Estimates, from a fitted model

compound | ML-estimated forbidden gap [eV]
SnCd6P4F6 | 2.02
Rb0.2Cs1.8KBiCl6 | 3.32
S0.96Te0.04 | 2.45
LaMg3P3 | 1.12
Dy2W4SO14 | 2.86
CaBe2Sb2 | 0.69
Cs3Sb1.8Bi0.2Cl9 | 2.87
Gd0.8Tm0.2N | 1.31
Sb1.45Cr0.55Te3 | 0.13
Zn0.99Ga0.01Ge0.01Se0.99 | 2.60
FeY2PO6 | 2.34
Bi1.17Sb0.83Se3 | 0.81
Li2Sn3CuS8 | 1.24
MnGa2GeO6 | 3.52
Pb0.95In0.05Se | 0.28
Pb0.5Si0.5S0.8Te0.2 | 1.34
RbMgSm4Tl3S9 | 2.23
Na2GeAs2 | 1.30
Pb0.96Sn0.04Te | 0.26
Cu2Sn0.27Si0.73S3 | 1.87
NSb | 1.38
In0.58Ga0.42As | 0.71
Ti0.2Fe1.8O3 | 2.11
GdTl9S6 | 1.19